Approximate values from a learned model for real and hypothetical materials.

With ML-DFT-r2SCAN, we obtain for Rb3KRu2O8 (P-3m1) an electronic permittivity by r2SCAN of 3.0. Calculations on amorphous AlBiO<sub>x</sub> (Al:Bi = 91:9) with ML-r2SCAN+rVV10 (remark: a learned potential made the glass) yield a density of 3.9 g/cm³. With ML-r2SCAN+U, we obtain for KZnF3·2H2O (P-1) a mean electron effective mass of 0.5 electron masses. With ML-DFT-HSE06, we obtain for CaCo2SiC (Cmcm) a predicted band gap of 0.0 eV.